trigonal Sr2Zn2O2SeS [P3m1], K_Sr, in the growth that favours it most | ML-r²SCAN with HSE06 band edges (remark: further charges may be stable) | E_form (EF at midgap): 0.58 eV
amorphous SiO2/HfO2 interface modified by an oxide layer of 75 at.% Pr and 25 at.% Ta on a cation basis | ML-DFT (r2SCAN) (remark: a learned potential made the glass; this method failed a lab check; the HfO2 is largely crystalline) | threshold voltage shift ΔVth: -0.454 V
orthorhombic K2TiO3 [Cmcm], (110) surface plane | ML-DFT (r2SCAN) | valence band maximum below the vacuum level: 3.80 eV
amorphous Ga0.8V0.2O1.7 deposited on InP | ML-r²SCAN with hybrid band edges (remark: a learned potential made the glass; this method failed a lab check) | conduction-band offset ΔEc (Ga0.8V0.2O1.7 relative to InP): 1.26 eV
MnGa2WO8 [Cmmm] | ML-r²SCAN+U | bulk modulus B0: 215 GPa
monolayer MoS2 on Td-WTe2 | ML-r²SCAN+rVV10 with HSE06 band edges (remark: this method failed a lab check) | n-SBH: 0.52 eV
interface between Ti2AlC and ZnTe(110) | ML-DFT (r2SCAN) | interfacial energy: 0.09 J/m2
tetragonal CuInS2 [I-42d], H_i, in the growth that favours it most | ML-r²SCAN with HSE06 band edges (remark: further charges may be stable) | E_form (EF at midgap): 1.40 eV
monoclinic Ba2MgCdTe4 [Cc] | ML-r²SCAN+rVV10 | directionally averaged lattice thermal conductivity κl at 300 K for a monoisotopic composition (Peierls–Boltzmann equation, r2SCAN): 0.55 W m⁻¹ K⁻¹
bilayer Sb4Te3Se3 | ML-r²SCAN+rVV10 (remark: this method failed a lab check) | interlayer separation energy: 0.310 J/m2
amorphous SiTaON (26.1 at.% Si, 8.2 at.% Ta, 51.2 at.% O and 14.4 at.% N) | an ML model of a learned potential | density ρ: 3.72 g/cm3
LaZn on AlP(001) | ML-r²SCAN with HSE06 band edges (remark: this method failed a lab check) | n-SBH: 0.24 eV